Surrogate-model predictions

Crystal  Symmetry  Case  Functional  Remark  Result
zinc-blende BAs  -  nearest-neighbor pair of a F interstitial and Sr in place of one B atom  estimated HSE06  shallow levels aren't counted  thermodynamic charge transition level (0/-1) from the valence band 1.01 eV
wurtzite GaN  -  complex of Ta replacing a Ga atom and interstitial Li  estimated HSE06  -  reaction energy gain for Ta_Ga(0) + Li_i(+1) → Ta_Ga–Li_i(+1) 0.28 eV
α-Al2O3  -  nearest-neighbour pair of a single Be atom replacing Al and one Ge atom in place of a host Al atom  ML-predicted HSE06  shallow levels aren't counted  E(+2/+1) − E_VBM 0.46 eV
2H-MoS2  P63/mmc  complex of substitutional In on the Mo sublattice and W on the Mo site  surrogate HSE06  -  binding energy (positive if they attract) (between neutral defects) -0.08 eV
MgO  Fm-3m  nitrogen replacing an oxygen atom next to interstitial fluorine  surrogate HSE06  -  binding energy associated with N_O(+1) + F_i(+1) → N_O–F_i(+2) 2.51 eV
β-Si3N4  -  Fe on Si's site next to Zr on Si's site  ML-estimated HSE06  -  binding energy associated with Fe_Si(0) + Zr_Si(0) → Fe_Si–Zr_Si(0) 0.33 eV
monoclinic HfO2  -  Cu atom at an interstitial site next to a Fe interstitial  ML-estimated HSE06  -  pair binding energy at total charge -1 0.64 eV
YF3  Pnma  S_int in charge state +2, orthorhombic  ML-predicted r2SCAN  -  migration enthalpy 1.22 eV
baddeleyite (ZrO2)  -  Cr_i defect in the first coordination shell of substitutional Al on the Zr site  estimated HSE06  -  binding energy for E_F pinned at the host's own trapped hole's level 0.78 eV
4H-SiC  -  one P atom in place of a host Si atom paired with the Cu_i defect at nearest-neighbour distance  ML-HSE06  -  defect-pair binding energy for P_Si(+1) + Cu_i(0) → P_Si–Cu_i(+1) 0.28 eV
tetragonal SrTiO3  -  vacancy on the Sr sublattice directly beside N on the O sublattice  ML-predicted HSE06  -  binding energy at E_F = the host's own trapped hole's level 1.85 eV
diamond (C)  -  extra, interstitial fluorine atom beside oxygen on the carbon site  surrogate HSE06  shallow levels aren't counted  distance of the +1/0 level below the conduction band 3.45 eV
2H-WS2  P63/mmc  substitutional B on the W site adjacent to the C_S substitutional defect  ML-estimated HSE06  -  binding energy of the pair in charge state -2 -0.04 eV
α-quartz GeO2  -  Ti on Ge's site next to Y on Ge's site  ML-estimated HSE06  -  fixed-charge binding energy for Ti_Ge(0) + Y_Ge(+2) → Ti_Ge–Y_Ge(+2) 0.54 eV
β-Ga2O3  C2/m  complex of one Li atom in place of a host Ga atom and an extra O atom between lattice sites at nearest-neighbour separation  surrogate HSE06  shallow levels aren't counted  transition level above valence band (0/-1) 1.85 eV
InGaZnO4  P2/m  substitutional Ca on the Zn sublattice paired with an O_i interstitial, an ordered alloy  ML-estimated HSE06  shallow levels aren't counted  location of ε(+2/+1) above the valence band edge 0.28 eV
cubic Y2O3  -  single Ta atom replacing Y directly beside Cu substituting for Y  ML-predicted HSE06  -  binding energy with the Fermi level at the conduction band's bottom 0.14 eV
c-Si  -  nearest-neighbor pair of B substituting for Si and substitutional Ag on the Si sublattice  ML-estimated HSE06  shallow levels aren't counted  transition level above valence band (+1/0) 0.08 eV
zinc-blende ZnS  -  Ti_Zn-O_i complex  surrogate HSE06  -  fixed-charge binding energy for Ti_Zn(0) + O_i(-2) → Ti_Zn–O_i(-2) 0.5 eV
HfZrO4  Pc  Zn substituting for Zr paired with an O vacancy, an ordered alloy  ML-predicted HSE06  -  pair binding energy at total charge 0 1.74 eV
α-quartz SiO2  -  nearest-neighbor pair of phosphorus at a silicon site and substitutional lithium on the silicon sublattice  ML-HSE06  -  binding energy for all-neutral constituents 6.31 eV
Si2N2O  -  0 state of the C_N–V_N complex, orthorhombic  ML-r2SCAN  -  energy barrier for diffusion (excluding formation) 4.46 eV
zircon-type HfSiO4  -  Br_O-Mg_Hf complex  ML-estimated HSE06  shallow levels aren't counted  E(+3/+1) − E_VBM 0.22 eV
wurtzite AlN  P63mc  N interstitial beside a H atom at an interstitial site  surrogate HSE06  -  pair binding energy at total charge -2 0.43 eV
ZnSe  -  Pd interstitial in the +1 charge state, zinc-blende  ML-predicted HSE06  -  migration energy 0.22 eV
fluorite-type NiSi2  -  Se on Si moving with a neighbouring V_Si  ML-estimated r2SCAN  -  long-range migration barrier 1.65 eV
wurtzite BeO  P63mc  Cl on O's site next to Mg on Be's site  ML-predicted HSE06  -  fixed-charge binding energy (q = -3) 0.97 eV
alpha-SnO  P4/nmm  nearest-neighbour pair of the Cr interstitial and one Si atom in place of a host Sn atom  ML-estimated HSE06  -  stabilization energy of the pair in Si_Sn(0) + Cr_i(+1) → Si_Sn–Cr_i(+1) 0.44 eV
zinc-blende GaAs  -  nearest-neighbor pair of a Na interstitial and Sn substituting for Ga  estimated HSE06  shallow levels aren't counted  transition level for +2/0 relative to the VBM 1.21 eV
bulk hexagonal BN  -  Al_B-Fe_i pair  ML-predicted HSE06  -  fixed-charge binding energy for Al_B(0) + Fe_i(+2) → Al_B–Fe_i(+2) 0.64 eV
rhombohedral yttrium oxyfluoride  No. 166  diffusion of interstitial vanadium, rhombohedral, q = +3  ML-predicted r²SCAN  -  migration barrier 1.56 eV
Ge-I  -  single O atom replacing Ge adjacent to Bi at a site normally held by Ge  ML-predicted HSE06  -  energy gain upon Bi_Ge(+1) + O_Ge(0) → Bi_Ge–O_Ge(+1) 1.23 eV